Crystal; Space group; Method; Hole density of states mass [m_e]
orthorhombic NdAlO3; Pnma, no. 62; ML-DFT (r2SCAN); 4.8
orthorhombic CaLaAgSe3; Pnma, no. 62; ML-r²SCAN+rVV10; 1.25
RbGeCrO4; Imma; ML-r²SCAN+U; 9.3
Na3NbO4; I-43m; ML-DFT (r2SCAN); 22.8